ML-r2SCAN predicts that Rh2BaN (space group Pmm2) has a formation energy from the elements of -0.41 eV per atom.
ML-r2SCAN+rVV10 predicts that a neutral selenium vacancy in PdGeSe (space group P42nm) (Se-rich) has a formation energy E_f of 2.65 eV.
ML-r2SCAN+rVV10 gives ArO2 (space group P21) an estimated E_gap of 3.78 eV.
ML-r2SCAN predicts that the (01-1) face of Cu6Zn3As4S12 (space group P1) has a valence band maximum below the vacuum level of 5.15 eV.
ML-r2SCAN gives the (10-1) face of SrSnO3 (space group C2/m) a valence band maximum below the vacuum level of 5.55 eV.
ML-RPBE gives the (111) face of Rh6Sr6CuZnSb4 (space group I4mm) a N adsorption energy (RPBE) of -0.09 eV.
an ML model of the study of a defect (r2SCAN, against HSE06's band edges) gives an interstitial selenium atom in SnNbO4 (space group Cm) (remark: further charges may be stable) a defect formation enthalpy at mid-gap EF under the growth conditions most favourable to the defect of 2.37 eV.
ML-r2SCAN+rVV10 predicts that Rb2Hg6S7 (space group P42nm) (at 300 K) has a lattice thermal conductivity κ_pure of isotopically pure material of 0.32 W m⁻¹ K⁻¹.
ML-r2SCAN+rVV10 with HSE06 band edges predicts that tetragonal Sm2O2Te(103) deposited on cubic SiC2N4(110) (remark: 4f levels left out) has a VBO (film relative to the substrate) of 2.19 eV.
ML-HSE06 predicts that C on O's site in Zn2P2O7 (space group C2/m) (remark: further charges may be stable) has a charge-state transition level (+1/0) referenced to the VBM of 2.14 eV.
ML-PBEsol predicts that Sc3Hg2HIr2Au2 (space group P-31m) has an incompressibility of 128 GPa.
ML-r2SCAN predicts that the (100) face of Mg3Zn24CoRh3Au (space group P4/mmm) has a WF of 4.18 eV.
ML-r2SCAN predicts that the (201) face of Sr3CaSi8 (space group P4212) has a WF of 3.50 eV.
ML-r2SCAN gives amorphous silicon strontium oxynitride (Si0.5Sr0.5O1.369N0.087) (remark: a learned potential made the glass) a formation energy per atom of -3.04 eV per atom.
ML-r2SCAN+rVV10 predicts that 2L-IrI3 (remark: this method failed a lab check) has a work of adhesion (Wad) of 0.251 J/m².
ML-r2SCAN+rVV10 with HSE06 band edges gives O vacancy in Cs2GeO2(OH)2·4H2O (space group P-1) (in the growth that favours it most) (remark: further charges may be stable) an energy of defect formation with the Fermi level at the gap centre of 1.01 eV.
ML-r2SCAN predicts that the (20-1) surface of Sc5ZrN4 (space group C2/m) has a WF of 3.42 eV.
ML-r2SCAN+U and HSE06 gives Tl4Cu6O5 (space group C2) an electronic dielectric constant of 6.64.
ML-r2SCAN gives Os in Ni at 800 K a GB segregation free energy of -0.15 eV.
ML-r2SCAN gives Cu alloyed with S (T = 500 K) a GB segregation free energy of -1.00 eV.
ML-r2SCAN+rVV10 predicts that amorphous zirconium hafnium oxide (Hf/(Zr+Hf) = 0.4) (remark: a learned potential made the glass) has a formation energy per atom of -3.69 eV per atom.
ML-r2SCAN with HSE06 band edges predicts that Se vacancy in MgHg7Se8 (space group F-43m) (in the growth that favours it most) (remark: further charges may be stable) has an energy of defect formation with the Fermi level at the gap centre of 0.20 eV.
ML-HSE06 + spin-orbit coupling gives the interface of Al0.125Ga0.875As0.75P0.25 with In0.375Al0.375Ga0.25P, strained to InP (001) (remark: this method failed a lab check) a VBO (first layer relative to the second layer) of 0.47 eV.
ML-r2SCAN gives Tm3Co2NiAu3 (space group Imm2) a G-modulus of 39.5 GPa.
ML-r2SCAN+rVV10 with HSE06 band edges gives Pmmn Cu3Ge(001) on I4/mmm Nd2O2Te(103) (remark: this method failed a lab check; 4f levels left out) a Schottky barrier Φn of 1.24 eV.
ML-r2SCAN gives CaBa4Se5 (space group Ccc2) (at 300 K) a lattice thermal conductivity κ_pure of isotopically pure material of 2.96 W m⁻¹ K⁻¹.
ML-r2SCAN gives Tb3CoO6 (space group Cmc21) an average electron effective mass of 27.3 m0.
an ML model of a dielectric-dependent hybrid + spin-orbit coupling gives the interface of β-Ga2O3 with β-Ga1.75Al0.25O3, strained to β-Al0.75In0.25GaO3 (001) (remark: this method failed a lab check) a VBO (first layer relative to the second layer) of -0.01 eV.
ML-r2SCAN+rVV10 gives amorphous Zn55Ti35Sn10 oxide (remark: a learned potential made the glass) a formation energy per atom of -2.35 eV per atom.
ML-r2SCAN+rVV10 predicts that 2L-HfSe3 (remark: this method failed a lab check) has a work of adhesion (Wad) of 0.339 J/m².
ML-r2SCAN+rVV10 predicts that Cs2NaEuCl6 double perovskite has a hole effective mass of 3.6 m0.
ML-r2SCAN predicts that the (11-23) face of Ba2Ga17 (space group R-3m) has a WF of 3.75 eV.